According to ML-r2SCAN meta-GGA, Cr3FeGe4 (R3) has a shear modulus of 65 GPa.
At the ML-r²SCAN+rVV10 level, the (021) surface plane of CuF2 (Pbcn) shows a surface energy of 0.66 J/m².
At the ML-r2SCAN meta-GGA level, Mg4AgAuO6 (Cmcm) shows a mean electron mass of 0.96 electron masses.
At the ML-r2SCAN meta-GGA level, FrKZn2N2 (P-1) shows an energy of formation of -0.09 eV per atom.
According to ML-r²SCAN+rVV10, SiGe(110) with an AgCuS(010) overlayer (remark: this method failed a lab check) has a work of separation of 1.52 J/m².
According to ML-HSE06 on a learned potential's paths, Cd migration by the vacancy mechanism in ZnCdS2 (R3) (charge: 2, path: the easiest) has a migration barrier of 0.95 eV.
At the ML-r²SCAN+rVV10 level, HgIn4Se3 (I-42m) shows a shear modulus of 7.3 GPa.
At the ML-r2SCAN meta-GGA level, Sr4CoS6 (R-3c) shows a shear modulus of 28.8 GPa.
At the ML-HSE06 hybrid DFT level, a missing N atom in ordered Mg0.5Zn0.5PS2N (P212121) (remark: further charges may be stable) shows a transition level above valence band (+1/0) of 1.79 eV.
At the ML-r2SCAN meta-GGA level, the (11-22) surface of LiSr4Mg7ON7 (P3m1) shows an ionization potential of 2.73 eV.
At the ML-r2SCAN meta-GGA level, a film of AuLa on a-ZrO2, interfacial oxygen 2 nm⁻² (remark: a learned potential made the glass) shows a unrelaxed work of separation of 3.63 J/m².
According to ML-r2SCAN meta-GGA, Si(111) contacted by ZrNi2Ga, with Ga segregated at the interface has an interface energy of -0.09 J/m².